Estimates for ideal, clean interfaces

cubic HoTl(111) deposited on rock-salt NaI(110) / estimated r2SCAN+rVV10 (remark: this method failed a lab check: work of separation) / ideal work of separation 0.6 J/m^2
hexagonal VP(10-10) deposited on monoclinic Co2Al9(001) / estimated r2SCAN+rVV10 / ideal work of separation 2.9 J/m^2
body-centered tetragonal In(101) deposited on rhombohedral RbSmO2(10-14) / estimated r2SCAN+rVV10 (remark: this method failed a lab check: work of separation) / ideal work of separation 0.5 J/m^2
tetragonal W5Si3(110) deposited on cubic SrPd2(111) / estimated r2SCAN+rVV10 / ideal work of separation 2.4 J/m^2